# Values estimated by a neural network

Task: estimate the ML-r²SCAN+rVV10 result for the (150) surface of orthorhombic SrCs2O2 (Ibam).
Answer: ionization energy 1.9 eV

Task: estimate the ML-r²SCAN+rVV10 result for the (0001) surface of rhombohedral Bi2SrLi2Na2 (R-3m).
Answer: ionization energy 2.6 eV

Task: estimate the ML-r²SCAN result for the (110) surface of monoclinic Ga2GeO5 (C2/m).
Answer: ionization energy 7.7 eV

Task: estimate the ML-r²SCAN result for the (211) surface of cubic HfCu3LiSe4 (P-43m).
Answer: ionization energy 4.7 eV

Q: What does ML-r²SCAN give for the (101) surface of orthorhombic NbSnBaN3 (P2_12_12_1)?
A: The ionization energy is 3.5 eV.

Q: What does ML-r²SCAN give for the (120) surface of orthorhombic Zn6GeO8 (Cmcm)?
A: The ionization energy is 5.8 eV.

Q: What does ML-r²SCAN give for the (121) surface of MgZnHfO4 (Imma)?
A: The ionization energy is 6.0 eV.

Task: estimate the ML-r²SCAN result for the (310) surface of orthorhombic AlBi3Se6 (Cmc2_1).
Answer: ionization energy 5.6 eV